ML estimates for possibly hypothetical materials.

Rb2Sm2Ge4Se5S8 (No. 3) by ML-r2SCAN+rVV10 -> mean electron mass 1.1 m_e
Ta12V18Mo25Ir5 (No. 71) by ML-r²SCAN -> plasma frequency 4.8 eV
TlAgPuS3 (No. 63), (010) facet, from the bulk band edges by ML-r2SCAN+rVV10 -> ionization energy 4.6 eV
Pd5Zn2As (No. 55), (211) facet by ML-r²SCAN -> surface energy 1.2 J/m2
dinickel orthosilicate (Ni2SiO4) (No. 62) by ML-r²SCAN -> predicted band gap 2.6 eV
ordered Mo1.5W1.5Pd4O4 (No. 76) by ML-HSE -> predicted band gap 0.0 eV
Ag8Th3HfTe12 (No. 3), (10-1) facet by ML-r²SCAN -> surface energy 0.3 J/m2
Ti2BaSi2 (No. 127), (211) facet by ML-RPBE -> adsorption energy of O by RPBE -2.8 eV
β-AlGa0.75In0.25O3/β-Ga0.5Al1.5O3 heterojunction, strained to β-Al0.75Ga1.25O3 (010) by an ML model of a dielectric-dependent hybrid with spin–orbit coupling (remark: this method failed a lab check) -> electron barrier from the first layer into the second 0.9 eV
amorphous B18.2Ta15.5O66.2 by ML-r2SCAN+rVV10 (remark: a learned potential made the glass) -> Young's modulus 65 GPa
CuAu(101) on Li2O(110) (antifluorite structure) by ML-r2SCAN+rVV10 (remark: this method failed a lab check) -> work of separation 1.0 J/m²
CdAlPSe (No. 160), germanium at the phosphorus position (GeP) by an ML model of the study of a defect (r2SCAN, against HSE06's band edges, with one trapped carrier's self-interaction removed) (remark: further charges may be stable) -> defect's formation energy in mid-gap, under the growth that favours it 1.0 eV
AgGaW2O8 (P2/c) by ML-r²SCAN -> electronic permittivity 5.1
AlP0.25As0.75/Zn0.1875Mg0.8125S0.875Se0.125 heterojunction, strained to GaAs (001) by ML-HSE06 with spin–orbit coupling (remark: this method failed a lab check) -> hole barrier from the first layer into the second 1.8 eV
Ga3Tl electrode on amorphous SiO2 by ML-r²SCAN (remark: a learned potential made the glass) -> unrelaxed work of separation 0.1 J/m²
Mg2MnIn3S8 (C2/m), (112) surface by ML-r²SCAN -> adsorption energy of H by r2SCAN -0.7 eV
cubic ZnSe2(100)/hexagonal CdSe(11-20) heterojunction by ML-r2SCAN+rVV10 with HSE06 band edges -> valence offset (film less substrate) 0.6 eV
hexagonal Zr(10-10)/monoclinic BiScO3(010) by ML-r2SCAN+rVV10 (remark: this method failed a lab check) -> work of separation 4.3 J/m²
Bi6ZrO8(AsO4)2 (C2) by ML-r²SCAN -> hole mass 5 m_e
Pm-3m Ca3SnO(100) on Pm-3m CsPbF3(100) by ML-r2SCAN+rVV10 (remark: this method failed a lab check) -> work of separation 1.2 J/m²
Ba4Pt (P2/m) by ML-r²SCAN -> shear modulus 6 GPa
amorphous Ge30.3Si3O66.7 by ML-r2SCAN+rVV10 (remark: a learned potential made the glass) -> density 3.5 g/cm³
Sr2TaN3 (No. 12) by ML-r²SCAN -> bulk modulus 114 GPa
CaMg2Sb2 (P-3m1), (0001) surface by ML-r2SCAN+rVV10 -> ionization energy 4.0 eV